Machine-learning estimates, not calculations

formula; space group; system; theory; remark; result
monoclinic HfO2; -; Mo_Hf-F_i pair; ML-predicted HSE06; -; pair binding energy (Mo_Hf(-1) + F_i(-1) → Mo_Hf–F_i(-2)) -0.08 eV
4H-SiC; -; N on C's site next to Sb on C's site; ML-estimated HSE06; shallow levels aren't counted; E(+1/0) − E_VBM 2.76 eV
monoclinic ZrO2; -; Sn on Zr's site next to interstitial H; surrogate HSE06; shallow levels aren't counted; ε(-1/-3) referenced to the valence band edge 4.51 eV
wurtzite BeO; -; Fe interstitial with B at a site normally held by Be as its nearest neighbour; ML-HSE06; shallow levels aren't counted; -3/-4 charge-state transition energy above the VBM 9.37 eV
diamond cubic Si; Fd-3m; Al on Si's site next to interstitial Cl; ML-predicted HSE06; -; complex binding energy with E_F at mid-gap 1 eV
alpha-Al2O3; R-3c; nearest-neighbour pair of Ga substituting for O and Y on the Al sublattice; ML-estimated HSE06; -; fixed-charge binding energy for Ga_O(+1) + Y_Al(0) → Ga_O–Y_Al(+1) 0.77 eV
h-BN; -; C on B's site next to interstitial Ni; ML-HSE06; -; binding energy (attraction positive) for C_B(0) + Ni_i(-1) → C_B–Ni_i(-1) 2.14 eV
low quartz (SiO2); -; gallium at a silicon site next to interstitial beryllium; ML-predicted HSE06; shallow levels aren't counted; transition level below conduction band (+1/-1) 1.66 eV